Surrogate-model predictions

1. diamond cubic silicon in Fd-3m, complex formed by Li in an interstitial position and a Mg substitutional: surrogate DFT-HSE06 pairing energy for (Mg_Si-Li_i)^{-} from Mg_Si^{2-} + Li_i^{+} (> 0 is attractive) 1.14 eV
2. ferroelectric orthorhombic hafnia, complex formed by Hf-site W and Hf-site Lu: estimated DFT-HSE06 pairing energy for Fermi level at the host's own trapped hole's level (> 0 is attractive) 0.06 eV
3. α-aluminum oxide, complex formed by Al-site Fe and Al-site B: estimated DFT-HSE06 pairing energy for (B_Al-Fe_Al)^{3-} from B_Al^{2-} + Fe_Al^{-} (> 0 is attractive) 0.31 eV
4. ordered Hf0.5Zr0.5O2 in Pc, complex formed by Hf-site W and Hf-site Al, ordered mixed crystal: estimated DFT-HSE06 pairing energy for (Al_Hf-W_Hf)^{2-} from Al_Hf^{-} + W_Hf^{-} (> 0 is attractive) -0.05 eV